Values estimated by a neural network for real and hypothetical materials (not first-principles results).

| crystal | space group | system | method | remark | result |
|---|---|---|---|---|---|
| NiTaO2 | R-3m, No. 166 | - | ML-DFT-HSE06 | - | predicted band gap 0.0 eV |
| LaNi4CuGa2 | C2, No. 5 | - | ML-DFT-r2SCAN | - | Drude plasma frequency 3.5 eV |
| amorphous Zr0.56Al0.29Ta0.15O1.93 | - | - | ML-r²SCAN+rVV10 | a learned potential made the glass | elastic modulus (E) 136 GPa |
| Pd2Sb | Pnma | - | ML-DFT-r2SCAN | without LO-TO splitting | maximum zone-center phonon frequency (no LO-TO splitting) 194 cm^-1 |
| C15H9Br2NO3 | P-1, No. 2 | - | ML-DFT-HSE06 | - | ε_∞ 3.2 |
| amorphous SiYLaOxNy (Si:Y:La = 81:10:9, O:N = 71:29) | - | - | an ML model of a learned potential | - | density (d) 3.2 g/cm^3 |
| a-Lu0.6Zr0.4O1.7 deposited on Si | - | - | ML-r²SCAN with hybrid band edges | a learned potential made the glass; this method failed a lab check | conduction-edge offset (Lu0.6Zr0.4O1.7 relative to Si) 1.6 eV |
| Gd3Mg2Sb3O14 | P21/m, No. 11 | - | ML-DFT-HSE06 | - | ε_∞ 3.7 |
| Cr3SnBe | P-4m2 | - | ML-DFT-r2SCAN | - | bulk modulus B 89 GPa |
| Sr5Ru3H16 | R3m, No. 160 | - | ML-DFT-r2SCAN | - | hole effective mass m_p* 22 m₀ |
| elemental phosphorus | Cmce, No. 64 | indium dissolved at low concentration | ML-r²SCAN+rVV10 | - | solution energy relative to the elemental solute 0.9 eV |
| Li3NbS4 | I41/amd, No. 141 | (110)-oriented surface | ML-r²SCAN+rVV10 | - | ionisation energy 6.1 eV |
| SrGe2P2 | P42mc, No. 105 | v_Sr^{0}, Sr-rich | ML-DFT-r2SCAN | - | E_f 3.9 eV |
| amorphous As29Ge18Te33Se20 | - | - | ML-r²SCAN+D3 | a learned potential made the glass | energy of formation 0.0 eV per atom |
| Cs3MgCu2Te12W3 | R3, No. 146 | - | ML-DFT-HSE06 | - | predicted band gap 0.7 eV |
| amorphous Ga9Ge14S77 | - | - | ML-r²SCAN+D3 | a learned potential made the glass | energy of formation -0.2 eV per atom |